| crystal | symmetry | system | method | defect formation energy [eV] |
|---|---|---|---|---|
| orthorhombic FeHfSi | Pnma | neutral iron-site vacancy, Fe-rich | ML-r²SCAN | 1.95 |
| trigonal GaLiO2 | P-3m1 | neutral oxygen-site vacancy, O-rich | ML-r²SCAN | 4.26 |
| tetragonal Ga2Co4Sc9Si | P4/mmm | neutral scandium-site vacancy, Sc-rich | ML-r²SCAN | 1.08 |
| Cr23C6-type Fe23C6 | - | neutral carbon-site vacancy, C-rich | ML-r²SCAN | 0.43 |
| orthorhombic MgCaGeO4 | Pnma | neutral oxygen-site vacancy, O-rich | ML-r²SCAN | 4.18 |
| Na6WN4 | P42/nmc | neutral N vacancy, N-rich | ML-r²SCAN | 2.77 |
| orthorhombic IrCr3Zr2 | Cmcm | neutral iridium-site vacancy, Ir-rich | ML-r²SCAN | 3.75 |
| orthorhombic La5Al2GeIr5 | Pmmn | neutral lanthanum-site vacancy, La-rich | ML-r²SCAN | 3.11 |
| monoclinic Ga2Ba4O7 | P2_1/c | neutral barium-site vacancy, Ba-rich | ML-r²SCAN | 7.97 |
| orthorhombic PdSr2As6 | Cmce | neutral strontium-site vacancy, Sr-rich | ML-r²SCAN | 4.20 |
| monoclinic ThCu2Rb2Te4 | C2/m | neutral copper-site vacancy, Cu-rich | ML-r²SCAN | 0.29 |
| cubic IrMnNbHf | F-43m | neutral manganese-site vacancy, Mn-rich | ML-r²SCAN | 0.20 |